Within ML-r²SCAN, the (100) surface plane of ZrRu2Sb (I4/mmm, no. 139) is found to have a work function of 3.95 eV.
Within ML-r²SCAN, W5RuOsRh5 (P2/m) is found to have an estimated band gap of 0.00 eV.
Pt2CrSi3 (Pmc21, no. 26) was studied in ML-r²SCAN, where its shear modulus equals 98 GPa.
Within ML-r²SCAN, TiZr3C4 (R-3m, no. 166) is found to have a bulk modulus of 235 GPa.
Within ML-r²SCAN, TeRh3B (P4mm, no. 99) is found to have a shear modulus of 62 GPa.
Within ML-r²SCAN, the AlGaAs2 (001)/La3In interface is found to have an interface energy of -2.11 J/m².
Zn2CaSrSi4P8 (R32, no. 155) was studied in ML-r²SCAN, where its hole mass equals 0.67 m_e.
Within ML-r2SCAN+rVV10, a film of NbGa3 (101) [I4/mmm] on Ti6Ge5 (110) [Ibam] (remark: this method failed a lab check) is found to have a work of separation of 3.06 J/m².
Al3Sc (111)/ZrO2 (−111) (baddeleyite structure) was studied in ML-r2SCAN+rVV10 with HSE06 band edges, where its electron barrier equals 1.15 eV.
SnPb3Se4 (Pm-3m, no. 221) was studied in ML-HSE06, where its estimated band gap equals 0.00 eV.
La2Sc5Si4Ir7Au2 (Imma, no. 74) was studied in ML-r²SCAN, where its bulk modulus equals 160 GPa.
Al3NiY3Ge2 (P-62m, no. 189) was studied in ML-r²SCAN, where its plasma frequency equals 3.17 eV.